ML estimates for possibly hypothetical materials (not simulated directly).

According to ML-DFT-r2SCAN, tetragonal Zn3Ru5C2 in P4/mbm has a ρλ product along the best axis of 6.86 ×10⁻¹⁶ Ω m².